Every entry in this file is a machine-learned estimate of what the listed functional would return, not a calculated or measured result. Some random noise has been added.

At the ML-estimated HSE06 level, the binding energy E_b for neutral pair from neutral constituents (positive if bound) for a defect pair of a hydrogen interstitial and a chromium interstitial in diamond-cubic germanium is about 1.80 eV.
[ML-estimated HSE06] The capture energy (drop in energy on adding one neutral interstitial to the neutral cluster) for the W_i defect added to a complex of one vacancy and four Te on adjoining lattice sites in Si-I is 0.0 eV.
For O on N's site next to interstitial Hf in beta-Si3N4 (P63/m), we find the ML-estimated HSE06 association energy (> 0 is attractive) for neutral pair from neutral constituents to be 0.4 eV.
In this work, the binding energy (positive means attraction) for neutral defects for a vacancy of In next to Ta on Zn's site in InGaZnO4 (P2/m, an ordered alloy) at the ML-estimated HSE06 level is about 4.8 eV.
Based on ML-estimated r2SCAN+rVV10, the relaxed film-substrate work of separation for an overlayer of Pb (111) on scheelite-type CaMoO$_4$ (112) with 13.4 atoms of boron per square nanometre at the buried interface (remark: this method failed a lab check: a work of adhesion's change between two substrates) is estimated at about 0.3 J m⁻².
Turning to the nitrogen–fluorine complex (NSi–FGe) in zinc-blende SiGe (alloy with ordered site occupancy), the ML-estimated HSE06 binding energy (positive if they attract) (between neutral defects) amounts to 2.05 eV.
In this work, the binding energy (positive if they attract) (between neutral defects) for Al on Si's site next to interstitial Zr in diamond cubic Si (Fd-3m) at the ML-estimated HSE06 level is 1.73 eV.
We report the ML-estimated r²SCAN interfacial work of separation for the Nb (110)/TiAl-terminated antiperovskite-type Ti$_3$AlC (111) interface after the addition of chromium at 0.96 monolayer coverage (remark: not checked against measurements) as 4.4 J m⁻².
Our ML-estimated r²SCAN estimate of the minimum segregation energy (interface minus semiconductor interior, at the most favourable site) for interstitial hydrogen at the plane of contact between ZrSi$_2$ (C49) and Ge (110) (remark: an idealized interface) is -1.0 eV.
Note on the C$_{49}$-TiSi$_2$/SiGe (100) interface with a single magnesium atom replacing Si (remark: an idealized interface): dopant segregation energy (positive if the dopant prefers the semiconductor interior to every interface site) with ML-estimated r²SCAN is about -1.8 eV.
